Predictions of a model fitted to DFT (not first-principles results):

When CaO2 (calcium peroxide) in Pna21, #33 is calculated with ML-r²SCAN, the static k value is 8.8.
We ran ML-r²SCAN on Cr5Hf2Zn3 in P2/m, #10 and found that its formation energy is -0.01 eV atom⁻¹.
When glassy Zr0.76La0.24O1.1N0.52 is calculated with ML-r²SCAN+rVV10 (remark: a learned potential made the glass), the gravimetric density is 5.71 g/cc.
When the Cd(10-10)/GeS monolayer contact is calculated with ML-r²SCAN+rVV10 with HSE06 band edges (remark: this method failed a lab check), the electron barrier height is 0.84 eV.
We ran ML-r²SCAN with HSE06's shift on glassy Ta2O5-SiO2-HfO2 (molar ratio 31.6:36.8:31.6) (remark: a learned potential made the glass; this method failed a lab check) and found that its predicted E_Tauc is 4.99 eV.
When Mg5Zr9O6 in Cm is calculated with ML-r²SCAN, the predicted band gap Eg is 0.00 eV.
When Co3Cr2Cu3 in P-6m2, #187 is calculated with ML-r²SCAN, the plasma energy ħω_p is 3.36 eV.
When AuHfSc in P4mm, #99 is calculated with ML-r²SCAN, the resistivity ρ at 300 K is 29.9 uOhm cm.
We ran ML-HSE on O on N's site in MnSi6C5N2 in Cmc21 (remark: further charges may be stable) and found that its (+/0) donor level above the valence band is 3.12 eV.
We ran ML-r²SCAN+U on Ba2CoIr3O12 in P21212, #18 and found that its formation energy is -1.45 eV atom⁻¹.
When the Cu host with Re solute at T = 700 K is calculated with ML-r²SCAN, the grain boundary segregation free energy is -0.26 eV.
We ran ML-r²SCAN on a crystalline Mo3TiC4/a-HfO2 stack, interfacial oxygen 4.5 nm⁻² (remark: a learned potential made the glass) and found that its work per unit area to separate the interface without relaxation is 3.08 J/m^2.
We ran ML-r²SCAN on crystalline Nb3W on amorphous HfSiO4 (remark: a learned potential made the glass; this method failed a lab check) and found that its effective work function is 4.12 eV.
When Cr3HfN4 in R-3m, #166 is calculated with ML-r²SCAN, the predicted band gap Eg is 0.00 eV.
We ran ML-r²SCAN+rVV10 with HSE06 band edges on cubic ZnTe(110) contacted by cubic Ir(111), fit 2 (remark: this method failed a lab check) and found that its electron barrier height is 0.85 eV.
When In on Ge's site in GeO2 in C2221 is calculated with ML-r²SCAN with HSE06 band edges (remark: further charges may be stable), the (0/-) acceptor level above the valence band is 2.26 eV.
When TlNi6SnSbPb2 in P-3m1 is calculated with ML-r²SCAN, the B0 is 69 GPa.
We ran ML-r²SCAN+rVV10 on a rhombohedral Ni3C(01-12)/trigonal SiO2(10-11) junction, fit 2 (remark: this method failed a lab check) and found that its work of interfacial separation is 2.47 J/m^2.
When Ca13Ta2 in P-1 is calculated with ML-GGA-PBEsol, the predicted band gap Eg is 0.00 eV.
When the Sb(01-12)/PdSe2 monolayer contact is calculated with ML-r²SCAN+rVV10, the energy per unit area to separate the interface into unrelaxed slabs is 0.36 J/m^2.
When Sb at the Sn position in O6SnSrTi2 in I4mm, #107 is calculated with ML-HSE (remark: further charges may be stable), the (+/0) donor level above the valence band is 2.37 eV.
When Cu vacancy migration in C15b Cu4InYb (path: the easiest) is calculated with ML-r²SCAN on a learned potential's paths, the migration energy is 0.69 eV.
When Na2PZr in F-43m, #216 is calculated with ML-r²SCAN, the resistivity ρ at 300 K is 43.9 uOhm cm.
We ran ML-HSEsol on IMg26RbSe26 in F-43m, #216 and found that its formation energy is -1.38 eV atom⁻¹.
We ran ML-r²SCAN on InLaF6 in R-3 (remark: without LO-TO splitting) and found that its highest Γ-point phonon frequency is 545 1/cm.
We ran ML-HSE on P on O's site in In2MoO6 in P42/mnm (remark: further charges may be stable) and found that its (+/0) donor level above the valence band is 2.22 eV.
We ran ML-r²SCAN+rVV10 on a cubic ZnAl2O4(110)/tetragonal AgGaSe2(101) junction (remark: this method failed a lab check) and found that its work of interfacial separation is 0.93 J/m^2.
When a dilute Bi solute in Sn in Im-3m is calculated with ML-r²SCAN, the ΔH_sol (elemental solute reference) is 0.25 eV.
We ran ML-G0W0 with spin-orbit coupling on Sr4BeSi3Ga2O14 in P1 and found that its predicted band gap Eg is 7.08 eV.
We ran ML-r²SCAN+rVV10 on a tetragonal Sr4P2O(101)/orthorhombic AlGaN2(010) [wurtzite (10-10)] junction (remark: this method failed a lab check) and found that its work of interfacial separation is 1.50 J/m^2.
We ran ML-r²SCAN+rVV10 on amorphous Co60Sr40 oxide (remark: a learned potential made the glass) and found that its Young modulus is 61 GPa.
When the In0.3125Ga0.6875As0.3125Sb0.6875–AlGaSb (Al content 43.75%) heterointerface on InAs(001) is calculated with ML-HSE06 with spin–orbit coupling (remark: this method failed a lab check), the valence-band offset (In0.3125Ga0.6875As0.3125Sb0.6875 minus Al0.4375Ga0.5625Sb) is 0.07 eV.